About these data: all values are estimated by a machine-learned model of the named method and are neither calculated nor measured. Some random noise has been added.

Going by surrogate r2SCAN, the film-substrate work of separation (including relaxation, with the impurity remaining on the surface where it is more stable) for an interface holding C at 0.87 monolayer coverage between Au(111) and RhSi(001) (FeSi structure) (remark: not checked against measurements) should be 0.3 J/m².
In the case of an interstitial F atom at the Si(001) face beneath a layer of amorphous Al2O3 (remark: an idealized interface; a learned potential made the glass), the bulk-to-interface transfer energy (dopant energy at the best interface site minus that in the semiconductor) from surrogate r2SCAN is about -2.8 eV.
The predicted energy of segregation (dopant at the optimal interface site minus dopant in the semiconductor) for Mg on the Si sublattice at the junction of VN and Si(110) (remark: an idealized interface), using surrogate r2SCAN, is -4.1 eV.
The entry for the nearest-neighbour configuration of one Pd atom in an interstitial position and an interstitial Hf atom in θ-Al2O3 (remark: all defects neutral) records the surrogate HSE06 pairwise binding energy as about 1.74 eV.
If you need the neutral complex binding energy for the V_Zr defect with Ag at a site normally held by Hf as its nearest neighbour in HfZrO4 (Pc), surrogate HSE06 gives -0.54 eV.
The relaxed film-substrate work of separation obtained with surrogate r2SCAN+rVV10 for C40-type TaSi2(11-21) coated with Pb(001), with 4.3 B atoms per square nanometre at the boundary (remark: this method has passed no lab check, and failed one on pairs that react) is 1.4 J/m².
As for a single La atom replacing B and a single Ag interstitial on neighbouring sites in BAs (F-43m), the defect binding energy (pair and separate parts all uncharged, positive means bound) with surrogate HSE06 comes out at about 2.0 eV.
Method: surrogate r2SCAN; property: separation energy per unit area (after relaxation, impurity kept on the side that minimizes the energy); structure: V(110) bonded to V-ended 211 MAX-type V2AlC(0001) with H at an areal density of 12.2 nm^-2 in between (remark: not checked against measurements); value: about 3.87 J/m2.
Estimated pair binding energy for the nearest-neighbour pair of the Cl_i defect and the Sb-on-Si substitution in silicon (remark: all defects neutral) (surrogate HSE06): about 0.9 eV.
Note on the Re(0001)/Pb-ended PbTiO3(100) (tetragonal perovskite structure) interface with 10.7 O atoms per square nanometre (remark: this method failed a lab check: a work of adhesion's change between two substrates): impurity-modified work of separation with surrogate r2SCAN+rVV10 is 0.47 J/m².
According to surrogate HSE06, the defect-defect binding energy for the first-neighbour pair formed by interstitial Zn and Li occupying one Al site in LaAlO3 (R-3c) (remark: all defects neutral) equals about 6.5 eV.
This section concerns the F interstitial and the Co interstitial in adjacent positions in the CaF2 lattice, whose neutral complex binding energy in surrogate HSE06 is about 5.9 eV.
